Estimates, from a fitted model

For each compound: ML-estimated CTE [10⁻⁶/K]; ML-estimated melting temperature [K]; ML-estimated bulk modulus [GPa]; ML-estimated volume per atom [Å³]; ML-estimated formation energy [eV per atom]
cubic Mo0.1V0.9 (Im-3m) | 8.7, 2000, 172, 14.0, -0.05
MgP2N3 | 5.4, 1500, 138, 11.3, -0.79
CdWS4 | 12.1, 1100, 27.8, 24, -0.54
Ti3Si | 9.7, 2000, 127, 15.9, -0.52
CsAlH4 | 29.6, 520, 9.1, 19.8, -0.31
Dy2Mo4O13 | 8.0, 1500, 99, 13.2, -2.57
HoNi0.9Ru0.1Bi | 11.8, 1600, 93, 22, -0.72
Zr4RhAl3 | 9.7, 1800, 118, 18.9, -0.65
Ba0.89La0.11B6 | 5.8, 2700, 148, 11.1, -0.47
trigonal Cr2Ge4Pb3O14 (P321) | 9.1, 1400, 90, 13.5, -1.83
Ba2BTaO6 | 8.6, 2100, 104, 14.5, -3.21
Rb44Mg7As23 | 32.4, 950, 18.3, 38, -0.57
TaZnO4 | 6.6, 1700, 167, 11.7, -2.57
Mn3Ni0.64Mg0.36N0.87 | 13.4, 1500, 128, 11.9, -0.29
hexagonal Hf2SYb (P63/mmc) | 10.3, 2100, 100, 21, -1.09
Zr1.87Hf0.13Se0.98S3.02 | 12.7, 1500, 38.2, 23, -1.72